Estimated by a model fitted to DFT

Q: What does ML-predicted DFT-HSE06 give for the complex formed by silver on a lattice site and aluminum on a lattice site in elemental silicon (remark: shallow levels aren't counted)?
A: The (1+/0) donor level above the valence band is 0.11 eV.

Task: estimate the ML-predicted DFT-HSE06 result for the complex formed by a copper interstitial defect and a lithium interstitial defect in alpha-quartz silicon(IV) oxide (remark: shallow levels aren't counted).
Answer: (3+/2+) triple donor level above the valence band 0.89 eV

Task: estimate the ML-DFT-HSE06 result for the complex formed by a fluorine interstitial defect and a nitrogen interstitial defect in monoclinic hafnium(IV) oxide (remark: shallow levels aren't counted).
Answer: (2−/4−) transition level above the valence band 3.9 eV

Q: What does ML-predicted DFT-HSE06 give for the complex formed by calcium substituting for aluminum and sulfur substituting for oxygen in alpha-aluminum(III) oxide (space group R3̄c, rhombohedral) (remark: shallow levels aren't counted)?
A: The (3+/1+) transition level above the valence band is 1.53 eV.